Rough figures, taken from calculations and perturbed at random.

For P in place of As at the interface of AlAs on GaAs(001) (1.56×10¹⁴ per cm²), the partition energy (inside AlAs less inside GaAs) expected from approximate HSE is about -0.3 eV.
The entry for a substitutional In impurity (Ge or Si site) at the Si0.75Ge0.25-on-Si(001) interface (1.69 × 10¹⁴ atoms per square centimeter) (remark: the alloy is an ordered stand-in) records the approximate HSE partition energy (inside Si0.75Ge0.25 less inside Si) as about -0.33 eV.
Note on Be_Al or Be_Ga at the Al0.25Ga0.75N/GaN(0001) interface (2.85 × 10¹⁴ atoms per square centimeter): partition energy (inside Al0.25Ga0.75N less inside GaN) with approximate r²SCAN is about 0.11 eV.
Our approximate r²SCAN estimate of the partition energy (inside Al0.5Ga0.5As less inside GaAs) for In_Al or In_Ga at the Al0.5Ga0.5As/GaAs(001) interface (1.56 × 10¹⁴ atoms per square centimeter) is about -0.09 eV.
The partition energy (inside In0.5Al0.5As less inside InP) obtained with approximate HSE for Bi_As or Bi_P at the In0.5Al0.5As/InP(001) interface (1.43 × 10¹⁴ atoms per square centimeter) is about 0.08 eV.
Result for the Ge/Si(110) heterojunction with N on an interfacial Ge or Si site (1.59 × 10¹⁴ atoms per square centimeter) (remark: another sort of site lies lower), approximate r²SCAN level, partition energy (inside Ge less inside Si): about 0.44 eV.
The value we adopt for the approximate HSE partition energy (inside GaP less inside Si) of interstitial fluorine at the interface of GaP grown on (001)-oriented silicon (1.69 × 10¹⁴ atoms per square centimeter) is 0.3 eV.
Approximate r²SCAN partition energy (inside GaAs less inside Ge) for interstitial lithium at the interface of GaAs grown on (110)-oriented germanium (1.46 × 10¹⁴ atoms per square centimeter): about -0.02 eV.
Estimated partition energy (inside InAs less inside GaSb) for H_i at the InAs/GaSb(001) heterointerface (1.33 × 10¹⁴ atoms per square centimeter) (approximate r²SCAN): -0.09 eV.
With the approximate r²SCAN functional, the partition energy (inside In0.5Al0.5P less inside In0.5Ga0.5P) for an interfacial Sc impurity occupying the Al, Ga or In site in the In0.5Al0.5P-on-In0.5Ga0.5P(001) heterostructure (1.55 × 10¹⁴ atoms per square centimeter) works out to -0.1 eV.
Note that the approximate r²SCAN partition energy (inside In0.5Ga0.5As less inside InP) for F_i at the In0.5Ga0.5As/InP(001) heterointerface (1.43 × 10¹⁴ atoms per square centimeter) is 0.07 eV.
Going by approximate HSE, the partition energy (inside Ge less inside Si0.25Ge0.75) for O in an interfacial interstitial site of the Ge-on-Si0.25Ge0.75(001) heterostructure (1.59 × 10¹⁴ atoms per square centimeter) (remark: the alloy is an ordered stand-in) should be about 1.88 eV.
Within the approximate r²SCAN approximation, the partition energy (inside Si less inside Si0.75Ge0.25) for Na as an interstitial at the interface of Si on Si0.75Ge0.25(001) (1.66×10¹⁴ per cm²) (remark: the alloy is an ordered stand-in) takes the value 0.21 eV.
System: Sb in place of Ge or Si at the interface of Si0.5Ge0.5 on Si(001) (1.69×10¹⁴ per cm²) (remark: the alloy is an ordered stand-in); functional: approximate r²SCAN; partition energy (inside Si0.5Ge0.5 less inside Si): about 0.0 eV.
For Be_Al or Be_Ga at the Al0.5Ga0.5As/GaAs(001) interface (1.56 × 10¹⁴ atoms per square centimeter), we find the approximate HSE partition energy (inside Al0.5Ga0.5As less inside GaAs) to be about 0.25 eV.
